# ML estimates for known or invented materials

According to ML-r²SCAN+rVV10 with HSE06 band edges, a grossite CaAl4O7(11-1)/cubic ZnSe(110) heterostructure has a valence-band offset (film minus the substrate) of -1.99 eV.

According to ML-r²SCAN+rVV10 with HSE06 band edges, a hexagonal PbI2(0001) [4H polytype]/orthorhombic Ca2SnO4(101) heterostructure has a valence-band offset (film minus the substrate) of -0.23 eV.

According to ML-r²SCAN+rVV10 with HSE06 band edges, a cubic PtP2(100)/tetragonal Ba4Sb2O(001) heterostructure has a valence-band offset (film minus the substrate) of -0.35 eV.

According to ML-r²SCAN+rVV10 with HSE06 band edges, a tetragonal AlGaAs2(100) [zincblende (110)]/trigonal BaMg2Sb2(10-11) heterostructure has a valence-band offset (film minus the substrate) of -0.43 eV.

According to ML-r²SCAN+rVV10 with HSE06 band edges, F-43m BeSe(110) on Pnma GdAlO3(001) (remark: 4f levels left out) has a valence-band offset (film minus the substrate) of 3.03 eV.

According to ML-r²SCAN+rVV10 with HSE06 band edges, an orthorhombic PtGeSe(010)/orthorhombic PbZrO3(001) heterostructure has a valence-band offset (film minus the substrate) of 0.25 eV.

At the ML-r²SCAN+rVV10 with HSE06 band edges level, a rhombohedral RbNdS2(10-14)/rhombohedral Y6WO12(11-20) heterostructure (remark: 4f levels left out) shows a valence-band offset (film minus the substrate) of 1.14 eV.

According to ML-r²SCAN+rVV10 with HSE06 band edges, Fm-3m KCl(100) on P3121 BiPO4(10-10) has a valence-band offset (film minus the substrate) of 0.67 eV.

At the ML-r²SCAN+rVV10 with HSE06 band edges level, a monoclinic Bi2Se3O10(100)/trigonal AgScSe2(10-10) heterostructure, coincidence cell 2 shows a valence-band offset (film minus the substrate) of -3.22 eV.

At the ML-r²SCAN+rVV10 with HSE06 band edges level, F-43m GaSb(110) on R-3m TlBiS2(10-11), fit 2 shows a valence-band offset (film minus the substrate) of 0.72 eV.

At the ML-r²SCAN+rVV10 with HSE06 band edges level, a cubic BaZrO3(110)/hexagonal Ba4Ta2O9(0001) heterostructure, coincidence cell 2 shows a valence-band offset (film minus the substrate) of -0.89 eV.

According to ML-r²SCAN+rVV10 with HSE06 band edges, a cubic ScN(100)/monoclinic ZrSe3(001) heterostructure has a valence-band offset (film minus the substrate) of 0.51 eV.

According to ML-r²SCAN+rVV10 with HSE06 band edges, a rhombohedral CsGeI3(11-20)/cubic Dy2O3(110) heterostructure (remark: 4f levels left out) has a valence-band offset (film minus the substrate) of 1.81 eV.

At the ML-r²SCAN+rVV10 with HSE06 band edges level, Fm-3m SrTe(100) on C2/m As2Te3(001) shows a valence-band offset (film minus the substrate) of -0.11 eV.

According to ML-r²SCAN+rVV10 with HSE06 band edges, Fm-3m LiBr(100) on Fm-3m SrF2(111) has a valence-band offset (film minus the substrate) of 3.18 eV.

At the ML-r²SCAN+rVV10 with HSE06 band edges level, a rhombohedral CdCN2(01-12)/rock-salt MgO(100) heterostructure, coincidence cell 2 shows a valence-band offset (film minus the substrate) of 0.97 eV.

At the ML-r²SCAN+rVV10 with HSE06 band edges level, a rhombohedral NaYS2(10-14)/trigonal Tm2O2S(0001) heterostructure (remark: 4f levels left out) shows a valence-band offset (film minus the substrate) of 0.20 eV.

According to ML-r²SCAN+rVV10 with HSE06 band edges, P41212 TeO2(101) on I-4 ZnIn2Se4(100) has a valence-band offset (film minus the substrate) of -0.91 eV.

At the ML-r²SCAN+rVV10 with HSE06 band edges level, F-43m GaSb(110) on P-421m BaS3(100) shows a valence-band offset (film minus the substrate) of 1.58 eV.

According to ML-r²SCAN+rVV10 with HSE06 band edges, a zinc-blende AlSb(110)/cubic GaAs(100) heterostructure, coincidence cell 2 has a valence-band offset (film minus the substrate) of 0.00 eV.

At the ML-r²SCAN+rVV10 with HSE06 band edges level, a monoclinic Cu2SiSe3(010)/cubic Mg3NF3(100) heterostructure shows a valence-band offset (film minus the substrate) of 2.28 eV.

At the ML-r²SCAN+rVV10 with HSE06 band edges level, P3121 Te(10-10) on Pnma YFeO3(110) shows a valence-band offset (film minus the substrate) of 2.11 eV.

According to ML-r²SCAN+rVV10 with HSE06 band edges, I4/mmm Ca4P2O(001) on Fm-3m NaI(100) has a valence-band offset (film minus the substrate) of 1.91 eV.

At the ML-r²SCAN+rVV10 with HSE06 band edges level, a PbFCl-type BaHCl(101)/rhombohedral GeSb2Te4(0001) heterostructure shows a valence-band offset (film minus the substrate) of -1.74 eV.

At the ML-r²SCAN+rVV10 with HSE06 band edges level, a tetragonal LuPO4(110)/hexagonal MoTe2(0001) heterostructure shows a valence-band offset (film minus the substrate) of -3.95 eV.

At the ML-r²SCAN+rVV10 with HSE06 band edges level, an orthorhombic LaAsTe(101)/tetragonal Cu2WS4(001) heterostructure, coincidence cell 2 shows a valence-band offset (film minus the substrate) of 1.73 eV.

At the ML-r²SCAN+rVV10 with HSE06 band edges level, a tetragonal ZnGa2Te4(100)/P-AuBr(001) heterostructure shows a valence-band offset (film minus the substrate) of 0.04 eV.

At the ML-r²SCAN+rVV10 with HSE06 band edges level, a tetragonal BiOCl(001)/cubic Cs2TeCl6(100) heterostructure shows a valence-band offset (film minus the substrate) of -2.44 eV.

According to ML-r²SCAN+rVV10 with HSE06 band edges, a perovskite SrBiO3(011)/SiC(111)A [F-43m] heterostructure, coincidence cell 4 has a valence-band offset (film minus the substrate) of 0.33 eV.

According to ML-r²SCAN+rVV10 with HSE06 band edges, F-43m BeTe(110) on Pnna GeAsSe(001) has a valence-band offset (film minus the substrate) of 0.56 eV.

According to ML-r²SCAN+rVV10 with HSE06 band edges, R-3m KBiS2(11-20) on Aea2 Si2CN4(100) has a valence-band offset (film minus the substrate) of 0.85 eV.

According to ML-r²SCAN+rVV10 with HSE06 band edges, a cubic SrTiO3(100)/spinel ZnAl2S4(100) heterostructure has a valence-band offset (film minus the substrate) of 0.26 eV.